SrSn0.25Ti0.75O3/SrZrO3 on SrHf0.5Ti0.5O3(001) / an ML model of a dielectric-dependent hybrid with spin–orbit coupling (remark: this method failed a lab check) / VBO (SrSn₀.₂₅Ti₀.₇₅O₃ − SrZrO₃) 0.58 eV
amorphous As74Sc26 oxynitride with 9% N / ML-HSE06 hybrid DFT (remark: a learned potential made the glass) / predicted band gap including tail states 4.12 eV
N in the Rh matrix (T = 850 K) / ML-r2SCAN meta-GGA / intergranular segregation free energy -0.85 eV
KErO₂ (space group R3̄m, rhombohedral), silver incorporated on the potassium sublattice (Ag_{K}), defect formation energy minimized over growth conditions / ML-r2SCAN with HSE06 band edges (remark: further charges may be stable) / ΔHf (EF = E_VBM + Eg/2) 0.76 eV